Neural-network predictions for known or invented materials (not simulated directly)

1. LaZn7 in Immm, #71: ML-r²SCAN volume-normalized absorption cross section of a small nanosphere in water (400–700 nm) 13.0 μm²/μm³
2. Hf4ScGa2Sb3 in Pbcm: ML-r²SCAN volume-normalized absorption cross section of a small nanosphere in water (400–700 nm) 13.3 μm²/μm³
3. Sc5ZnSe4 in I4/m, #87: ML-r²SCAN volume-normalized absorption cross section of a small nanosphere in water (400–700 nm) 25.5 μm²/μm³
4. FeCu9Tc2BiAu5 in P-3m1, #164: ML-r²SCAN volume-normalized absorption cross section of a small nanosphere in water (400–700 nm) 14.8 μm²/μm³
5. SrRhSi2 in C2/m, #12: ML-r²SCAN volume-normalized absorption cross section of a small nanosphere in water (400–700 nm) 18.8 μm²/μm³
6. ScPd4Ag8 in I4/mmm: ML-r²SCAN volume-normalized absorption cross section of a small nanosphere in water (400–700 nm) 21.5 μm²/μm³
7. SrNiGa2Si in Imm2, #44: ML-r²SCAN volume-normalized absorption cross section of a small nanosphere in water (400–700 nm) 13.6 μm²/μm³
8. HfInGa5 in P4/mmm, #123: ML-r²SCAN volume-normalized absorption cross section of a small nanosphere in water (400–700 nm) 9.3 μm²/μm³
9. OsCo6Ge in P-6m2, #187: ML-r²SCAN volume-normalized absorption cross section of a small nanosphere in water (400–700 nm) 10.1 μm²/μm³
10. AgSiGa4 in P2/c, #13: ML-r²SCAN volume-normalized absorption cross section of a small nanosphere in water (400–700 nm) 7.61 μm²/μm³
11. Hf4CuSnC2 in P-6m2: ML-r²SCAN volume-normalized absorption cross section of a small nanosphere in water (400–700 nm) 16.9 μm²/μm³
12. NbNiIr6PdRh in Cmmm, #65: ML-r²SCAN volume-normalized absorption cross section of a small nanosphere in water (400–700 nm) 8.27 μm²/μm³
13. Co5Ni2Pt5 in P-42c, #112: ML-r²SCAN volume-normalized absorption cross section of a small nanosphere in water (400–700 nm) 12.2 μm²/μm³
14. Ti2Nb4P2Se5 in P21/m, #11: ML-r²SCAN volume-normalized absorption cross section of a small nanosphere in water (400–700 nm) 13.6 μm²/μm³
15. BaPt5Zn2 in R32, #155: ML-r²SCAN volume-normalized absorption cross section of a small nanosphere in water (400–700 nm) 15.1 μm²/μm³
16. Ta7Pd6 in R-3m: ML-r²SCAN volume-normalized absorption cross section of a small nanosphere in water (400–700 nm) 13.0 μm²/μm³